# Approximate values from a learned model (not first-principles results)

When Mg₅Mn₃Re (P6₃/mcm, no. 193) is calculated with ML-r2SCAN+rVV10, the predicted band gap is 0.00 eV.
We ran ML-r²SCAN on Y₂TaZn₃Co₃Mo (Fm-3m, no. 225) and found that its predicted band gap is 0.00 eV.
When CuGa (Pmma, no. 51) is calculated with ML-r²SCAN, the predicted band gap is 0.00 eV.
We ran ML-r2SCAN+rVV10 on Be₃In₂S₇ (P6₃, no. 173) and found that its predicted band gap is 1.94 eV.
We ran ML-GGA-PBEsol on Nb₃Sn₂B₄ (Cmmm, no. 65) and found that its predicted band gap is 0.00 eV.
We ran ML-r²SCAN on MgGaON (Pca21) and found that its predicted band gap is 2.67 eV.
We ran ML-r²SCAN on Sc₄ZnAlC₂ (P-6m2, no. 187) and found that its predicted band gap is 0.00 eV.
We ran ML-r²SCAN on AgZn₅Al (C2/c, no. 15) and found that its predicted band gap is 0.00 eV.
We ran ML-r²SCAN on SrCu5Zn7 (Imm2) and found that its predicted band gap is 0.00 eV.
When CaCo4Ag6 (I-42m) is calculated with ML-r²SCAN, the predicted band gap is 0.00 eV.
When La₈Sn₃TeSe₄ (R-3m, no. 166) is calculated with ML-r2SCAN+rVV10, the predicted band gap is 0.00 eV.
We ran ML-r²SCAN on Mg₂Ta₂SnB₂Ir₃ (P4mm, no. 99) and found that its predicted band gap is 0.00 eV.
We ran ML-r²SCAN on Na₂ScCrSi₂S₈ (R32, no. 155) and found that its predicted band gap is 2.03 eV.
We ran ML-r2SCAN+rVV10 on RaSr₄Se₅ (C2/m, no. 12) and found that its predicted band gap is 2.53 eV.
We ran ML-r²SCAN on Y₂Au₃In₅ (Cmc2₁, no. 36) and found that its predicted band gap is 0.00 eV.
We ran ML-r²SCAN on Cu₆Ge₅ (C2/c, no. 15) and found that its predicted band gap is 0.00 eV.
When Rb₃Tl₂GaI₆ (C2/m, no. 12) is calculated with ML-r2SCAN+rVV10, the predicted band gap is 2.99 eV.
We ran ML-r²SCAN on Sr₂Mo₂Si₁₅ (R3, no. 146) and found that its predicted band gap is 0.00 eV.
We ran ML-r2SCAN+U on MnTa2(P2O7)3 (I-42m) and found that its predicted band gap is 2.34 eV.
We ran ML-r²SCAN on VSi₃Sn₁₆Pt₆ (I-4m2, no. 119) and found that its predicted band gap is 0.00 eV.
When La₂ScAu₂In₇ (R-3m, no. 166) is calculated with ML-r²SCAN, the predicted band gap is 0.00 eV.
We ran ML-r²SCAN on Sr₂AlO₃Cl (P4/nmm, no. 129) and found that its predicted band gap is 4.36 eV.
When VPt9In2 (P4/mmm) is calculated with ML-r²SCAN, the predicted band gap is 0.00 eV.
We ran ML-r²SCAN on Sr₃La₁₂Al₂Si₈ (C2/m, no. 12) and found that its predicted band gap is 0.00 eV.